Compound	Space group	System	Theory	Work function [eV]
triclinic Pt2FeO6(001) slab	P1, triclinic	-	ML-r2SCAN meta-GGA	6.9
Au3GaAl	Pmmn	(010) surface	ML-r2SCAN+rVV10	4.7
trigonal Au3Ga2Y(01-11) slab	P-3, trigonal	-	ML-r2SCAN meta-GGA	4.1
tetragonal Al4IrTiSi2(001) slab	P4/mmm, tetragonal	-	ML-r2SCAN meta-GGA	4.2
hexagonal In3Ir2La3(10-10) slab	P-62m, hexagonal	-	ML-r2SCAN meta-GGA	3.3
Sc6Zn9Rh2Au3	I4/mmm	(301) surface	ML-r2SCAN meta-GGA	4.0
tetragonal Pt5ScGe(001) slab	P4/mmm, tetragonal	-	ML-r2SCAN meta-GGA	5.1
rhombohedral WAgNi2Dy2(11-20) slab	R3, rhombohedral	-	ML-r2SCAN meta-GGA	3.5
orthorhombic ReCoN2(100) slab	Pmm2, orthorhombic	-	ML-r2SCAN meta-GGA	4.9
Cu3Cd2Ga	P4132	(100) surface	ML-GGA-PBEsol	4.3
monoclinic Ga4Be4ErDy3(001) slab	Cm, monoclinic	-	ML-r2SCAN meta-GGA	3.0
cubic Ru3NiEr4(110) slab	Im-3m, cubic	-	ML-r2SCAN meta-GGA	3.7